Output of a DFT surrogate for real and hypothetical materials:

amorphous Hf48Ti24Mo18Ta10 oxide by ML-r2SCAN+rVV10 (remark: a learned potential made the glass) → Young modulus 110 GPa
Tl(0001)/BaSO4(001) stack by ML-r2SCAN+rVV10 (remark: this method failed a lab check) → interface separation energy 0.30 J m-2
rhombohedral Sc8GaNi2Ir2Pd5 (space group R-3m) by ML-r2SCAN → bulk elastic modulus 135 GPa
orthorhombic LaCe3N4 (space group Cmmm), neutral nitrogen monovacancy (VN), in the nitrogen-rich limit by ML-r2SCAN → defect formation energy 3.39 eV